Estimated by a model fitted to DFT

- Pm-3m HoTl(100) on Fdd2 Ba3P4(110): estimated r2SCAN+rVV10 (remark: this method failed a lab check: work of separation) work of separation per unit area 1.82 J m⁻²
- P42/mnm TaO2(100) on R-3c Cr2O3(0001): estimated r2SCAN+rVV10 (remark: this method failed a lab check: work of separation) work of separation per unit area 0.94 J m⁻²
- I41/amd LuVO4(110) on Fm-3m BaSe(100): estimated r2SCAN+rVV10 work of separation per unit area 0.37 J m⁻²
- P42/mnm IrO2(100) on Cc Cu2SiSe3(010): estimated r2SCAN+rVV10 (remark: this method failed a lab check: work of separation) work of separation per unit area 1.71 J m⁻²
- hexagonal Ho(10-10)/W5Si3-type V5Si3(110) interface: estimated r2SCAN+rVV10 work of separation per unit area 3.58 J m⁻²
- Im-3m W(110) on I4/mmm La2O2Te(102): estimated r2SCAN+rVV10 (remark: this method failed a lab check: work of separation) work of separation per unit area 1.18 J m⁻²
- cubic SrTiO3(100)/orthorhombic InSbS3(001) interface: estimated r2SCAN+rVV10 work of separation per unit area 0.51 J m⁻²
- P6/mmm TaB2(10-11) on I-42d CdSnP2(101): estimated r2SCAN+rVV10 (remark: this method failed a lab check: work of separation) work of separation per unit area 1.24 J m⁻²
- hexagonal LiPd(10-10)/cubic BeSe(110) interface: estimated r2SCAN+rVV10 (remark: this method failed a lab check: work of separation) work of separation per unit area 1.17 J m⁻²
- matlockite-type CaHBr(001)/tetragonal Cu2S(101) interface: estimated r2SCAN+rVV10 work of separation per unit area 0.28 J m⁻²
- cubic FeNi3(100)/orthorhombic Ni2Si(001) interface: estimated r2SCAN+rVV10 work of separation per unit area 4.75 J m⁻²
- hexagonal LaGa2(0001)/body-centered cubic K(111) interface: estimated r2SCAN+rVV10 work of separation per unit area 1.26 J m⁻²
- hexagonal ScB2(11-20)/olivine-type BeAl2O4(101) interface: estimated r2SCAN+rVV10 (remark: this method failed a lab check: work of separation) work of separation per unit area 2.55 J m⁻²
- Pm-3m LaPb3(111) on Im-3m Na(110): estimated r2SCAN+rVV10 work of separation per unit area 0.82 J m⁻²
- orthorhombic SrHfO3(010)/cubic ZnAl2O4(100) interface: estimated r2SCAN+rVV10 work of separation per unit area 2.49 J m⁻²
- monoclinic LaNbO4(22-1)/tetragonal Ga2Te5(100) interface: estimated r2SCAN+rVV10 work of separation per unit area 0.59 J m⁻²
- P63/mmc Zr2InN(0001) on Pnma YScO3(100): estimated r2SCAN+rVV10 (remark: this method failed a lab check: work of separation) work of separation per unit area 2.29 J m⁻²
- antifluorite Na2Te(111)/orthorhombic Sn2S3(001) interface: estimated r2SCAN+rVV10 work of separation per unit area 0.3 J m⁻²
- tetragonal NbPd3(112)/monoclinic NbSb2(10-1) interface: estimated r2SCAN+rVV10 work of separation per unit area 2.17 J m⁻²
- B1 ThSe(100)/hexagonal Ru(0001) interface: estimated r2SCAN+rVV10 work of separation per unit area 2.8 J m⁻²
- cubic Laves phase PrMg2(100)/cubic TiN(100) interface: estimated r2SCAN+rVV10 work of separation per unit area 1.8 J m⁻²
- cubic YPt3(110)/cubic CuI(110) interface: estimated r2SCAN+rVV10 (remark: this method failed a lab check: work of separation) work of separation per unit area 1.66 J m⁻²
- cubic LaZn(110)/orthorhombic perovskite GdGaO3(100) interface: estimated r2SCAN+rVV10 (remark: this method failed a lab check: work of separation) work of separation per unit area 1.91 J m⁻²
- F-43m LiZnP(110) on I-42d CuGaSe2(103): estimated r2SCAN+rVV10 work of separation per unit area 0.75 J m⁻²
- rutile-type IrO2(110)/tetragonal InGaSb2(100) [zincblende (110)] interface: estimated r2SCAN+rVV10 (remark: this method failed a lab check: work of separation) work of separation per unit area 1.9 J m⁻²
- C49 HfGe2(010)/hexagonal Cr2AlC(0001) interface: estimated r2SCAN+rVV10 work of separation per unit area 4.25 J m⁻²
- P63/mmc Tm(0001) on P-3m1 HfTe2(0001): estimated r2SCAN+rVV10 work of separation per unit area 1.82 J m⁻²
- P63mc MgTe(10-10) on Fm-3m Na2Te(111): estimated r2SCAN+rVV10 work of separation per unit area 0.39 J m⁻²
- orthorhombic CuSbS2(001)/orthorhombic FeSe2(101) interface: estimated r2SCAN+rVV10 work of separation per unit area 0.44 J m⁻²
- P42/mnm GeO2(110) on R-3m CuFeO2(01-12): estimated r2SCAN+rVV10 work of separation per unit area 2.05 J m⁻²
- P6/mmm SrAg5(0001) on P-3m1 Ti2O(10-10): estimated r2SCAN+rVV10 work of separation per unit area 2.95 J m⁻²
- I4/mmm Y2BiO2(001) on Fm-3m Ni(111): estimated r2SCAN+rVV10 work of separation per unit area 2.94 J m⁻²